Properties predicted by machine learning for materials that may not exist

ML-DD-RSH-CAM run on monoclinic NbGaO4 (space group C2/m), interstitial lithium atom (Li_i) (remark: further charges may be stable) finished: transition level above valence band (+1/0) = 5.4 eV
ML-DFT (r2SCAN) run on Cu3ZrTeI5 (space group P31), (11-20) surface finished: adsorption energy of O by r2SCAN = 0.6 eV
ML-r2SCAN with HSE06's shift run on non-crystalline Mo0.6Ge0.4 (remark: a learned potential made the glass; this method failed a lab check) finished: predicted Tauc gap = 2.6 eV
ML-r2SCAN+rVV10 run on bilayer CuC2S2O6F6 (remark: this method failed a lab check) finished: work of separation = 0.16 J/m²
ML-DFT (r2SCAN) run on Ga15SbN16 (space group Im-3m) finished: phonon-limited resistivity at 300 K = 47 μΩ cm
ML-DFT (r2SCAN) run on orthorhombic Nb18Zn2Sn2Ge4Au (space group Cmmm) finished: bulk modulus = 178 GPa
ML-r2SCAN+rVV10 run on monoclinic Sr3AsP (space group P21/c) finished: hole mass = 1.7 m_e
an ML model of a dielectric-dependent hybrid + SOC run on junction between SrTi0.25Sn0.75O3 and Ca0.5Pb0.5Zr0.5Hf0.5O3 grown on BaZr0.5Ti0.5O3(001) (remark: this method failed a lab check) finished: hole barrier from the first layer into the second = -1.3 eV